Properties predicted by machine learning for real and hypothetical materials.

- Tb<sub>3</sub>NiSi<sub>2</sub> in Pnma: ML-r²SCAN (remark: 4f moments left out) largest spin moment within a sphere 0.10 μB
- Sr<sub>6</sub>Ti<sub>3</sub>Mn<sub>2</sub>SnO<sub>18</sub> (21-31) surface in R3: ML-r2SCAN+U filled surface states above valence top 0.350 eV
- Ba<sub>4</sub>Mg<sub>2</sub>Zn<sub>4</sub>Ni<sub>3</sub>Ir<sub>4</sub>Au<sub>3</sub> in P-4m2: ML-r²SCAN permittivity at 633 nm (ε2) 17.5
- Rh4Pd3Te5 in R3: ML-r²SCAN highest plasma frequency 2.80 eV
- Mg<sub>4</sub>Sn<sub>3</sub>Ge<sub>3</sub>O<sub>16</sub> in C2: ML-r²SCAN Debye temperature of the mean phonon frequency 764 K
- Na3PrS3 in R-3: ML-r2SCAN, of the electrons alone, at long wavelengths refractive index 2.01
- Ca5Si2P6 in Pbam: ML-r²SCAN r2SCAN gap without the coupling 0.50 eV
- Ca<sub>2</sub>Ag<sub>2</sub>SbAs in P-6m2: ML-r2SCAN+rVV10 mean sound speed 2.52 km/s
- Y<sub>2</sub>Mg<sub>2</sub>Si<sub>2</sub>IrRh<sub>3</sub> in R-3m: ML-r²SCAN interband ε2 (1.5 eV) 21.3
- Bi2W4O15 in P21/c, (010) surface: ML-r²SCAN estimated gap at face 2.88 eV
- SrHfSe<sub>3</sub> in Fddd: ML-r2SCAN+rVV10 universal anisotropy index 1.35
- amorphous Ta51Ge28Ni21 oxide: ML-r2SCAN with HSE06's shift (remark: a learned potential made the glass; this method failed a lab check) refractive index at 633 nm 1.966